Predictions of a model fitted to DFT for materials that may not exist (not first-principles results).

ML-r²SCAN with HSE06 band edges run on NbS–AlGaN₂(0001̄) interface (remark: this method failed a lab check) finished: n-type barrier height = 2.0 eV
ML-r²SCAN with HSE06 band edges run on ScPd₃–Si(111) interface (remark: this method failed a lab check) finished: n-type barrier height = 0.6 eV